Calculated results with some random noise added

{"compound": "rutile germanium oxide", "space_group": "#136", "system": "complex formed by a vacant germanium site and antimony on the germanium site", "method": "approximate DFT-HSE06", "remark": "the host may rearrange around Sb_Ge–v_Ge(+1); the host may rearrange around Sb_Ge–v_Ge(0)", "donor ionization energy (+/0) [eV]": 2.52}
{"compound": "4H-silicon carbide", "space_group": "#186", "system": "complex formed by interstitial carbon and germanium on the silicon site", "method": "approximate DFT-HSE06", "donor ionization energy (+/0) [eV]": 1.17}
{"compound": "c-indium sesquioxide", "system": "complex formed by nitrogen on the oxygen site and fluorine on the oxygen site", "method": "approximate DFT-HSE06", "remark": "F_O–N_O(+5) may not be converged", "(5+/4+) charge transition level below the CBM [eV]": 1.75}
{"compound": "zinc blende gallium antimonide", "system": "vacant antimony site", "method": "approximate DFT-HSE06", "remark": "v_Sb(-1) can rearrange into a lower defect; v_Sb can rearrange into a lower defect", "(+/−) charge transition level below the CBM [eV]": 0.21}